At the ML-r2SCAN+rVV10 with HSE06 band edges level, P63/mmc AgCoO2(0001) on P-3m1 AgScSe2(0001), fit 2 shows a valence band offset of AgCoO2 with respect to AgScSe2 of -0.48 eV.

At the ML-r2SCAN+rVV10 level, a-(GeO2)0.64(ZrO2)0.36 (remark: a learned potential made the glass) shows a Young's modulus of 78 GPa.

At the ML-HSE06 level, mercury(II) molybdate in P2/c shows a static dielectric constant κ of 14.8.

According to ML-r²SCAN, the (100) surface plane of IrLa2Pd in Amm2 has a surface energy σ of 0.91 J/m².

According to ML-r²SCAN, a-Si0.58La0.3Sc0.12O1.302N0.325 (remark: a learned potential made the glass) has a formation energy per atom of -2.88 eV atom⁻¹.

At the ML-r2SCAN+D3 level, amorphous Ge22As23S55 (remark: a learned potential made the glass) shows a formation energy per atom of -0.16 eV atom⁻¹.

At the ML-r2SCAN+rVV10 level, the (10-1) surface plane of Cs2Se5Th2 in C2 shows a surface energy σ of 0.42 J/m².

According to ML-r2SCAN+rVV10, amorphous Mg72Hf17Si11 oxide (remark: a learned potential made the glass) has a formation energy per atom of -3.12 eV atom⁻¹.

According to ML-r2SCAN+rVV10, As3O12PSb4 in P21/c (remark: without LO-TO splitting) has a highest-frequency Γ mode without LO–TO splitting of 988 cm^-1.

At the ML-r2SCAN+rVV10 level, cubic TmMg(100) on a cubic KHgF3(100) substrate (remark: this method failed a lab check) shows a W_sep of 6.01 J/m².

According to ML-r²SCAN, Ga3Sr7 in P63mc has a formation energy of -0.28 eV atom⁻¹.

According to ML-r²SCAN, GaN2Ti5Zn2 in P-6m2 has a formation energy of -1.01 eV atom⁻¹.

At the ML-r2SCAN+rVV10 with HSE06 band edges level, the Al(001)/rock salt-structured LiF(110) interface shows an electron barrier height of 4.96 eV.

According to ML-r2SCAN+rVV10, GaNbS5W in P3 has a formation energy of -0.98 eV atom⁻¹.

At the ML-r²SCAN level, Au4CuGe3Na2 in Cc shows a predicted E_gap of 0.00 eV.

According to an ML model of the study of a defect (r2SCAN+rVV10, against HSE06's band edges, with one trapped carrier's self-interaction removed), a Sm dopant on a Cd site (SmCd) in Cd3SSe2 in Cc (remark: further charges may be stable) has a defect formation energy at mid-gap under the most favorable growth conditions of 0.69 eV.

At the ML-r2SCAN with HSE06 band edges level, ErAs on ZnO(10-10) (remark: this method failed a lab check; 4f levels left out) shows an electron barrier height of -0.15 eV.

At the ML-r²SCAN level, Al3S14Y6 in P3 shows a predicted E_gap of 0.00 eV.

According to ML-r²SCAN, a neutral vacant N site (VN) in In3LaN4 in Cm (at the N-rich extreme) has a ΔE_f of 0.33 eV.

At the ML-r²SCAN level, Cu2H9C11Br3N8 in Cc (remark: without LO-TO splitting) shows a highest-frequency Γ mode without LO–TO splitting of 3254 cm^-1.

According to ML-r²SCAN, FInO4W in C2/m has a conduction-band effective mass of 2.53 m₀.

According to ML-r2SCAN+rVV10, a-Ge18P12Te26Se44 (at.%) (remark: a learned potential made the glass) has a Young's modulus of 16.9 GPa.

At the ML-r2SCAN+rVV10 level, Fm-3m TbTe(100) on C2/c GdNbO4(010) (remark: this method failed a lab check) shows a W_sep of 0.73 J/m².

At the ML-r²SCAN level, the (010) surface plane of BeNO2P in Cc shows an ionization energy of 7.23 eV.